Estimated by a model fitted to DFT

Q: What does ML-HSE06 hybrid DFT give for the chromium-aluminum pair (Cr(i)–Al(Hf)) in m-hafnium(IV) oxide (remark: shallow levels aren't counted)?
A: The (+/0) donor level above the valence band is 3.21 eV.

Task: estimate the ML-HSE06 hybrid DFT result for interstitial K next to interstitial O in alpha-quartz SiO2 (P3221) (remark: shallow levels aren't counted).
Answer: (+/0) donor level above the valence band 2.78 eV